Values estimated by a neural network for real and hypothetical materials (not calculations).

Al0.125Ga0.875As0.875Sb0.125/GaP0.5Sb0.5 on ZnSe(001) | ML-HSE06 with spin–orbit coupling (remark: this method failed a lab check) | VBM of Al0.125Ga0.875As0.875Sb0.125 relative to GaP0.5Sb0.5 -0.3 eV
copper zinc gallium telluride CuZn2GaTe4 (I-42m), Si_Ga | an ML model of the study of a defect (r2SCAN, against HSE06's band edges) (remark: further charges may be stable) | E_f(defect) at EF = (EV + EC)/2 for the most favorable chemical potentials 0.8 eV
interface between Pt(001) and N-terminated Ta2N(0001) (ε-Fe2N structure) | ML-r2SCAN+rVV10 (remark: this method failed a lab check) | ideal work of separation 2.6 J/m2
melt-quenched amorphous Te-O-N (N/(N+O) = 0.36) | ML-r2SCAN (remark: a learned potential made the glass) | E_form -1.0 eV atom⁻¹